These calculated values have been blurred a little, so none is exact

Crystal  Case  Functional  Remark  Binding energy (positive if they attract) (Ba_Hf(0) + Mg_Hf(-2) → Ba_Hf–Mg_Hf(-2)) [eV]
monoclinic HfO2  nearest-neighbour configuration of one Mg atom in place of a host Hf atom and a single Ba atom replacing Hf  approximate HSE06  the host may rearrange around Ba_Hf–Mg_Hf(-2); the host may rearrange around Ba_Hf(0)  2.32